Machine-learning estimates, not calculations

GaAs(100) [F4̄3m] on a K₂PtS₂(001) [Immm] substrate
functional: surrogate r2SCAN+rVV10
work of separation: 0.34 J/m²

La(001)/litharge-structured SnO(001) interface
functional: surrogate r2SCAN+rVV10
remark: this method failed a lab check: a work of adhesion's change between two substrates
work of separation: 0.93 J/m²

Tm(0001) [P6₃/mmc] on a FeAl₃Si₂(110) [Pbcn] substrate
functional: surrogate r2SCAN+rVV10
work of separation: 3.14 J/m²

Ga₂AsP(100) [P4̄m2] [zincblende (110)] on a Cu₃VS₄(110) [P4̄3m] substrate
functional: surrogate r2SCAN+rVV10
work of separation: 1.02 J/m²

Os(0001) [P6₃/mmc] on a Ca₃PN(100) [Pm3̄m] substrate
functional: surrogate r2SCAN+rVV10
remark: this method failed a lab check: work of separation
work of separation: 1.9 J/m²

I4/mmm NbPd3(001) on R-3 CaSnO3(10-14)
functional: surrogate r2SCAN+rVV10
remark: this method failed a lab check: work of separation
work of separation: 2.7 J/m²

ThGe(100) [Fm3̄m] on a BN(0001) [P6₃/mmc] substrate
functional: surrogate r2SCAN+rVV10
remark: this method failed a lab check: work of separation
work of separation: 0.4 J/m²

Hf₃Al₃C₅(0001) [P6₃/mmc] on a Ta₂Ni(110) [I4/mcm] substrate
functional: surrogate r2SCAN+rVV10
work of separation: 3.86 J/m²